Surrogate-model predictions

{"compound": "P42/mnm CoGa3(111) on F-43m CuI(111)B", "method": "ML-estimated r2SCAN+rVV10", "remark": "this method failed a lab check: work of separation", "work of interfacial separation [J/m²]": 0.69}
{"compound": "YCu5(0001) (P6/mmm)/AlSb(111)B (F-43m) stack", "method": "ML-estimated r2SCAN+rVV10", "remark": "this method failed a lab check: work of separation", "work of interfacial separation [J/m²]": 2.3}
{"compound": "YSi2(10-10) (P6/mmm)/YbHg(100) (Pm-3m) stack", "method": "ML-estimated r2SCAN+rVV10", "work of interfacial separation [J/m²]": 2.24}
{"compound": "Zn(0001) on B-ended AlB2(0001) (aluminium diboride structure)", "method": "ML-estimated r2SCAN+rVV10", "remark": "this method has passed no lab check, and failed one on pairs that react", "work of separation (WoS) [J/m²]": 1.52}
{"compound": "Fe4N(100) (Pm-3m)/Ti(0001) (P63/mmc) stack", "method": "ML-estimated r2SCAN+rVV10", "work of interfacial separation [J/m²]": 4.74}
{"compound": "Y2C(10-14) (R-3m)/SrF2(111) (Fm-3m) stack", "method": "ML-estimated r2SCAN+rVV10", "remark": "this method failed a lab check: work of separation", "work of interfacial separation [J/m²]": 0.75}
{"compound": "CoGe2(110) (Cmce)/BaSnO3(100) (Pm-3m) stack", "method": "ML-estimated r2SCAN+rVV10", "remark": "this method failed a lab check: work of separation", "work of interfacial separation [J/m²]": 1.63}
{"compound": "Bi2Ru2O7(111) (Fd-3m)/Cu2SnTe3(101) (Imm2) stack", "method": "ML-estimated r2SCAN+rVV10", "work of interfacial separation [J/m²]": 1.2}
{"compound": "Y3Ge4(001) (Cmcm)/Y2C(0001) (R-3m) stack", "method": "ML-estimated r2SCAN+rVV10", "work of interfacial separation [J/m²]": 2.11}
{"compound": "FeNi(100) (P4/mmm)/Mo3Si(111) (Pm-3n) stack", "method": "ML-estimated r2SCAN+rVV10", "work of interfacial separation [J/m²]": 5.1}
{"compound": "P6/mmm YSi2(11-20) on P-3m1 AgScSe2(0001)", "method": "ML-estimated r2SCAN+rVV10", "remark": "this method failed a lab check: work of separation", "work of interfacial separation [J/m²]": 1.5}
{"compound": "VTc(110) (Pm-3m)/Sr(0001) (P63/mmc) stack", "method": "ML-estimated r2SCAN+rVV10", "work of interfacial separation [J/m²]": 2.21}
{"compound": "TaSb2(10-1) (C2/m)/PdHg(101) (P4/mmm) stack", "method": "ML-estimated r2SCAN+rVV10", "work of interfacial separation [J/m²]": 1.28}
{"compound": "Mo(110) on a B-terminated aluminium diboride-structured NbB2(0001) substrate", "method": "ML-estimated r2SCAN+rVV10", "remark": "this method has passed no lab check, and failed one on pairs that react", "work of separation (WoS) [J/m²]": 5.09}
{"compound": "Pm-3m RuAl(110) on C2/m Pt3Si(110)", "method": "ML-estimated r2SCAN+rVV10", "work of interfacial separation [J/m²]": 4.06}
{"compound": "La2BiO2(101) (I4/mmm)/Os(10-11) (P63/mmc) stack", "method": "ML-estimated r2SCAN+rVV10", "work of interfacial separation [J/m²]": 2.44}
{"compound": "DyCl3(001) (Cmcm)/PrOI(001) (P4/nmm) stack", "method": "ML-estimated r2SCAN+rVV10", "work of interfacial separation [J/m²]": 0.27}
{"compound": "Cu(111) on Na2O(110) (antifluorite structure)", "method": "ML-estimated r2SCAN+rVV10", "remark": "this method failed a lab check: a work of adhesion's change between two substrates", "work of separation (WoS) [J/m²]": 1.1}
{"compound": "NaRhO2(0001) (R-3m)/Na2HgO2(001) (I4/mmm) stack", "method": "ML-estimated r2SCAN+rVV10", "work of interfacial separation [J/m²]": 0.77}
{"compound": "PtCoO2(0001) (R-3m)/SrO2(001) (I4/mmm) stack", "method": "ML-estimated r2SCAN+rVV10", "remark": "this method failed a lab check: work of separation", "work of interfacial separation [J/m²]": 2.95}
{"compound": "Pnma CoB(001) on Pm-3n V3Sn(100)", "method": "ML-estimated r2SCAN+rVV10", "work of interfacial separation [J/m²]": 4.97}
{"compound": "HfB2(10-11) (P6/mmm)/CuAl(11-2) (C2/m) stack", "method": "ML-estimated r2SCAN+rVV10", "work of interfacial separation [J/m²]": 3.21}
{"compound": "Cmmm Ta5B6(010) on Fm-3m YP(100)", "method": "ML-estimated r2SCAN+rVV10", "work of interfacial separation [J/m²]": 2.07}
{"compound": "LaPt2(111) (Fd-3m)/Ti5Al2C3(0001) (R-3m) stack", "method": "ML-estimated r2SCAN+rVV10", "work of interfacial separation [J/m²]": 3.42}
{"compound": "Sb(0001) on a rutile-structured SnO2(100) substrate", "method": "ML-estimated r2SCAN+rVV10", "remark": "this method failed a lab check: a work of adhesion's change between two substrates", "work of separation (WoS) [J/m²]": 0.46}
{"compound": "LaNi2(100) (Fd-3m)/Ba2ZnSb2(010) (Ibam) stack", "method": "ML-estimated r2SCAN+rVV10", "remark": "this method failed a lab check: work of separation", "work of interfacial separation [J/m²]": 1.43}
{"compound": "LaNi2(110) (Fd-3m)/C(100) (Fd-3m) stack", "method": "ML-estimated r2SCAN+rVV10", "remark": "this method failed a lab check: work of separation", "work of interfacial separation [J/m²]": 3.66}
{"compound": "MgB2(0001) (P6/mmm)/LiZnP(110) (F-43m) stack", "method": "ML-estimated r2SCAN+rVV10", "remark": "this method failed a lab check: work of separation", "work of interfacial separation [J/m²]": 2.11}
{"compound": "Ag(111) (Fm-3m)/Nb3Au(110) (Pm-3n) stack", "method": "ML-estimated r2SCAN+rVV10", "work of interfacial separation [J/m²]": 2.93}
{"compound": "ZrSi(010) (Cmcm)/LuIr2(100) (Fd-3m) stack", "method": "ML-estimated r2SCAN+rVV10", "work of interfacial separation [J/m²]": 4.33}
{"compound": "Ru5Si3(010) (Pbam)/InSe(0001) (R3m) stack", "method": "ML-estimated r2SCAN+rVV10", "remark": "this method failed a lab check: work of separation", "work of interfacial separation [J/m²]": 0.78}
{"compound": "NbSe2(0001) (P63/mmc)/Mo(100) (Im-3m) stack", "method": "ML-estimated r2SCAN+rVV10", "work of interfacial separation [J/m²]": 2.71}